NiMg₃ (P6₃/mmc)
functional: ML-r²SCAN
ρλ along the most favorable axis: 9.8 ×10⁻¹⁶ Ω m²

Ba₂Zn₄Ga₃Si (P4̄m2)
functional: ML-r²SCAN
ρλ along the most favorable axis: 12.9 ×10⁻¹⁶ Ω m²

Sr2MgPd4As3 (P-4m2)
functional: ML-r²SCAN
ρλ along the most favorable axis: 15.4 ×10⁻¹⁶ Ω m²

Hf₂RhCu₄Ge₃ (P4̄m2)
functional: ML-r²SCAN
ρλ along the most favorable axis: 14.6 ×10⁻¹⁶ Ω m²

Cu₃As₃PAu₂ (C2/m)
functional: ML-r²SCAN
ρλ along the most favorable axis: 13.1 ×10⁻¹⁶ Ω m²

Cu₅Mn₄ (I4/mmm)
functional: ML-r²SCAN
ρλ along the most favorable axis: 10.7 ×10⁻¹⁶ Ω m²

NbMoN (P4/nmm)
functional: ML-r²SCAN
ρλ along the most favorable axis: 9.3 ×10⁻¹⁶ Ω m²

Nd₁₀C₄Cl₁₅ (P1̄)
functional: ML-r2SCAN+rVV10
ρλ along the most favorable axis: 62.7 ×10⁻¹⁶ Ω m²